According to ML-r²SCAN and PBEsol+U, CdZnSiTe4 in I-4 has a largest longitudinal piezoelectric modulus d of 2 pC/N.